# Predictions of a model fitted to DFT for real and hypothetical materials

* Pm-3m YAg(110) on Pbam PbZrO3(001): ML-r2SCAN+rVV10 with HSE06 band edges (remark: this method failed a lab check) electron barrier 0.1 eV
* LaRh(010) on a HfSiO₄(110) substrate: ML-r2SCAN+rVV10 with HSE06 band edges (remark: this method failed a lab check) electron barrier 1.8 eV
* Au(100) on an Y₂O₃(110) substrate: ML-r2SCAN+rVV10 with HSE06 band edges (remark: this method failed a lab check) electron barrier 3.0 eV
* NbB(010) on an InF₃(011̄2) substrate: ML-r2SCAN+rVV10 with HSE06 band edges (remark: this method failed a lab check) electron barrier 0.3 eV
* Fm-3m TbAs(100) on Fm-3m BaO(100): ML-r2SCAN+rVV10 with HSE06 band edges (remark: this method failed a lab check; 4f levels left out) electron barrier 0.4 eV
* LiPb(112̄0) on a TaON(100) substrate: ML-r2SCAN+rVV10 with HSE06 band edges (remark: this method failed a lab check) electron barrier 0.4 eV
* Fm-3m Ir(111) on I41/amd YPO4(110): ML-r2SCAN+rVV10 with HSE06 band edges (remark: this method failed a lab check) electron barrier 3.7 eV
* Tm(0001) on an AlF₃(112̄0) substrate, coincidence cell 4: ML-r2SCAN+rVV10 with HSE06 band edges (remark: this method failed a lab check; 4f levels left out) electron barrier 2.5 eV
* Fm-3m LaMg3(111) on I-42d CaGeN2(100): ML-r2SCAN+rVV10 with HSE06 band edges (remark: this method failed a lab check) electron barrier 1.7 eV
* MnPt(001) on a RbErO₂(101̄4) substrate: ML-r2SCAN+rVV10 with HSE06 band edges (remark: this method failed a lab check; 4f levels left out) electron barrier 1.6 eV
* I41md NbAs(001) on Cmc21 SrPr2Ta2O9(100): ML-r2SCAN+rVV10 with HSE06 band edges (remark: this method failed a lab check; 4f levels left out) electron barrier 0.6 eV
* YSi(010) on a MgAl₂O₄(110) substrate: ML-r2SCAN+rVV10 with HSE06 band edges (remark: this method failed a lab check) electron barrier 2.3 eV
* Fm-3m Ag(111) on I4/mcm RbN3(001): ML-r2SCAN+rVV10 with HSE06 band edges (remark: this method failed a lab check) electron barrier 2.8 eV
* LaPb₃(110) on a NaMgF₃(001) substrate: ML-r2SCAN+rVV10 with HSE06 band edges (remark: this method failed a lab check) electron barrier 2.3 eV
* P6/mmm TaB2(0001) on Pnma GeSe(100): ML-r2SCAN+rVV10 with HSE06 band edges (remark: this method failed a lab check) electron barrier 0.3 eV
* NdZn(110) on a ZnAl₂S₄(100) substrate: ML-r2SCAN+rVV10 with HSE06 band edges (remark: this method failed a lab check; 4f levels left out) electron barrier 0.6 eV
* Pnma PtGe(101) on F-43m AlSb(100): ML-r2SCAN+rVV10 with HSE06 band edges (remark: this method failed a lab check) electron barrier 1.1 eV
* P63/mmc Ru(0001) on F-43m InSb(100): ML-r2SCAN+rVV10 with HSE06 band edges (remark: this method failed a lab check) electron barrier -0.1 eV
* Ni₃C(011̄2) on a cubic ZnS(110) substrate: ML-r2SCAN+rVV10 with HSE06 band edges (remark: this method failed a lab check) electron barrier 1.5 eV
* Nb₃Se₄(101̄0) on a GaPO₄(0001) substrate: ML-r2SCAN+rVV10 with HSE06 band edges (remark: this method failed a lab check) electron barrier 2.3 eV
* LiTl(110) on a BaNiF₆(112̄0) substrate: ML-r2SCAN+rVV10 with HSE06 band edges (remark: this method failed a lab check) electron barrier 0.5 eV
* Zr₃O(0001) on an AlInP₂(001) [zincblende (100)] substrate: ML-r2SCAN+rVV10 with HSE06 band edges (remark: this method failed a lab check) electron barrier 1.0 eV
* SrSn(001) on a NaCl(100) substrate, coincidence cell 2: ML-r2SCAN+rVV10 with HSE06 band edges (remark: this method failed a lab check) electron barrier 1.8 eV
* VN(100) on a La₂O₂Se(0001) substrate: ML-r2SCAN+rVV10 with HSE06 band edges (remark: this method failed a lab check) electron barrier 1.2 eV
* TaC(100) on a BiFeO₃(112̄0) substrate: ML-r2SCAN+rVV10 with HSE06 band edges (remark: this method failed a lab check) electron barrier 1.0 eV
* Ni(111) on a Mg₃NF₃(100) substrate: ML-r2SCAN+rVV10 with HSE06 band edges (remark: this method failed a lab check) electron barrier 2.6 eV
* R-3m HgIn(10-14) on P4/nmm BiOF(001): ML-r2SCAN+rVV10 with HSE06 band edges (remark: this method failed a lab check) electron barrier 0.5 eV
* R-3m PdCoO2(0001) on Pnna GeAsSe(001): ML-r2SCAN+rVV10 with HSE06 band edges (remark: this method failed a lab check) electron barrier 1.1 eV
* Fddd TiGe2(001) on P63mc AlN(11-20), fit 2: ML-r2SCAN+rVV10 with HSE06 band edges (remark: this method failed a lab check) electron barrier 2.6 eV
* Ta₂C(011̄1) on a Lu₂O₃(100) substrate: ML-r2SCAN+rVV10 with HSE06 band edges (remark: this method failed a lab check) electron barrier 1.8 eV
* CuAl(101̄) on a Sr₂ZnN₂(001) substrate: ML-r2SCAN+rVV10 with HSE06 band edges (remark: this method failed a lab check) electron barrier 0.4 eV
* Sn(110) on a CuRhO₂(101̄4) substrate: ML-r2SCAN+rVV10 with HSE06 band edges (remark: this method failed a lab check) electron barrier 1.3 eV